# Output of a DFT surrogate (not calculations)

| compound | space group | system | theory | result |
|---|---|---|---|---|
| Ta₂ZrRh | P4/mmm, #123 | - | ML-r²SCAN | bulk modulus 189 GPa |
| K₂AmTeO₆ | Fm3̄m, #225 | - | ML-r²SCAN | formation energy -2.01 eV atom⁻¹ |
| ordered Zr₀.₂₅Ti₀.₇₅O | Pm3̄m, #221 | neutral vacancy on the oxygen sublattice, μ_O at the O-rich limit | ML-r²SCAN | E_form 5.33 eV |
| CoRhBi | C2/c, #15 | - | ML-r²SCAN+rVV10 | bulk modulus 118 GPa |